Properties predicted by machine learning for possibly hypothetical materials:

tetragonal Si$_{3}$Ge(112) [diamond structure (110)]/cubic silicon(110), coincidence cell 2
functional: ML-r2SCAN+rVV10 with HSE06 band edges
valence band offset E$_{v}$(Si$_{3}$Ge) − E$_{v}$(Si): 0.23 eV

cubic rubidium bromide (100)/trigonal CaCd$_{2}$P$_{2}$(0001)
functional: ML-r2SCAN+rVV10 with HSE06 band edges
valence band offset E$_{v}$(RbBr) − E$_{v}$(CaCd$_{2}$P$_{2}$): -3.15 eV

defect chalcopyrite zinc aluminum telluride (100)/tetragonal thorium oxytelluride (001)
functional: ML-r2SCAN+rVV10 with HSE06 band edges
valence band offset E$_{v}$(ZnAl$_{2}$Te$_{4}$) − E$_{v}$(ThOTe): -0.89 eV

tetragonal palladium sulfide (101)/spinel magnesium scandium sulfide (110)
functional: ML-r2SCAN+rVV10 with HSE06 band edges
valence band offset E$_{v}$(PdS) − E$_{v}$(MgSc$_{2}$S$_{4}$): 0.71 eV

monoclinic yttrium disilicate (010)/tetragonal lanthanum copper oxysulfide (102), coincidence cell 2
functional: ML-r2SCAN+rVV10 with HSE06 band edges
valence band offset E$_{v}$(Y$_{2}$Si$_{2}$O$_{7}$) − E$_{v}$(LaCuOS): -2.85 eV

cubic sodium fluoride (100)/antifluorite sodium oxide (110)
functional: ML-r2SCAN+rVV10 with HSE06 band edges
valence band offset E$_{v}$(NaF) − E$_{v}$(Na$_{2}$O): -3.97 eV

Fm-3m LiCl(100) on F-43m ScAuSn(110), fit 2
functional: ML-r2SCAN+rVV10 with HSE06 band edges
valence band offset E$_{v}$(LiCl) − E$_{v}$(ScAuSn): -4.90 eV

R-3m RbLaSe2(0001) on P212121 BaSiO3(001)
functional: ML-r2SCAN+rVV10 with HSE06 band edges
valence band offset E$_{v}$(RbLaSe$_{2}$) − E$_{v}$(BaSiO$_{3}$): 3.15 eV

orthorhombic lanthanum chromite (001)/cubic rubidium chloride (110)
functional: ML-r2SCAN+rVV10 with HSE06 band edges
valence band offset E$_{v}$(LaCrO$_{3}$) − E$_{v}$(RbCl): 2.21 eV

orthorhombic zinc orthostannate (001) [spinel (100)]/cubic cobalt chromite (100)
functional: ML-r2SCAN+rVV10 with HSE06 band edges
valence band offset E$_{v}$(Zn$_{2}$SnO$_{4}$) − E$_{v}$(CoCr$_{2}$O$_{4}$): -0.65 eV

P-4m2 InGaSb2(100) [zincblende (110)] on P-3m1 CaI2(0001)
functional: ML-r2SCAN+rVV10 with HSE06 band edges
valence band offset E$_{v}$(InGaSb$_{2}$) − E$_{v}$(CaI$_{2}$): 2.50 eV

hexagonal molybdenum diselenide (0001)/orthorhombic Cd$_{2}$GeAs$_{4}$(100)
functional: ML-r2SCAN+rVV10 with HSE06 band edges
valence band offset E$_{v}$(MoSe$_{2}$) − E$_{v}$(Cd$_{2}$GeAs$_{4}$): -0.44 eV

cubic chromium nitride (100)/orthorhombic BaPdS$_{2}$(110)
functional: ML-r2SCAN+rVV10 with HSE06 band edges
valence band offset E$_{v}$(CrN) − E$_{v}$(BaPdS$_{2}$): -0.06 eV

cubic osmium monosilicide (100)/tetragonal lithium cyanamide (101)
functional: ML-r2SCAN+rVV10 with HSE06 band edges
valence band offset E$_{v}$(OsSi) − E$_{v}$(Li$_{2}$CN$_{2}$): 2.21 eV

monoclinic AlGa$_{3}$N$_{4}$(010) [wurtzite (11-20)]/rhombohedral lanthanum aluminate (0001)
functional: ML-r2SCAN+rVV10 with HSE06 band edges
valence band offset E$_{v}$(AlGa$_{3}$N$_{4}$) − E$_{v}$(LaAlO$_{3}$): 2.04 eV

cubic cesium lead bromide (110)/orthorhombic nickel ferrite (011) [spinel (111)]
functional: ML-r2SCAN+rVV10 with HSE06 band edges
valence band offset E$_{v}$(CsPbBr$_{3}$) − E$_{v}$(NiFe$_{2}$O$_{4}$): 1.43 eV

rhombohedral ZnPtF$_{6}$(01$\bar{1}$2)/cubic aluminum arsenide (110)
functional: ML-r2SCAN+rVV10 with HSE06 band edges
valence band offset E$_{v}$(ZnPtF$_{6}$) − E$_{v}$(AlAs): -2.86 eV

orthorhombic scandium aluminate (001)/scheelite calcium tungstate (001)
functional: ML-r2SCAN+rVV10 with HSE06 band edges
valence band offset E$_{v}$(ScAlO$_{3}$) − E$_{v}$(CaWO$_{4}$): 1.06 eV

orthorhombic indium phosphate (010)/rhombohedral KNdS$_{2}$(10$\bar{1}$4)
functional: ML-r2SCAN+rVV10 with HSE06 band edges
remark: 4f levels left out
valence band offset E$_{v}$(InPO$_{4}$) − E$_{v}$(KNdS$_{2}$): -2.51 eV

F-43m HoAuSn(110) on P-4m2 Si3Ge(112) [diamond structure (110)]
functional: ML-r2SCAN+rVV10 with HSE06 band edges
remark: 4f levels left out
valence band offset E$_{v}$(HoAuSn) − E$_{v}$(Si$_{3}$Ge): 0.42 eV

Fd-3m CoAl2O4(100) on I4/mcm TlInTe2(110)
functional: ML-r2SCAN+rVV10 with HSE06 band edges
valence band offset E$_{v}$(CoAl$_{2}$O$_{4}$) − E$_{v}$(TlInTe$_{2}$): -2.22 eV

P42/mnm GeO2(101) on Pnma Ca3SiO(110)
functional: ML-r2SCAN+rVV10 with HSE06 band edges
valence band offset E$_{v}$(GeO$_{2}$) − E$_{v}$(Ca$_{3}$SiO): -3.67 eV

Pnma CaTiO3(001) on R-3m KPrO2(10-14)
functional: ML-r2SCAN+rVV10 with HSE06 band edges
remark: 4f levels left out
valence band offset E$_{v}$(CaTiO$_{3}$) − E$_{v}$(KPrO$_{2}$): -0.67 eV

trigonal SrMg$_{2}$Sb$_{2}$(10$\bar{1}$1)/rhombohedral Ba$_{3}$W$_{2}$O$_{9}$(01$\bar{1}$2)
functional: ML-r2SCAN+rVV10 with HSE06 band edges
valence band offset E$_{v}$(SrMg$_{2}$Sb$_{2}$) − E$_{v}$(Ba$_{3}$W$_{2}$O$_{9}$): 4.17 eV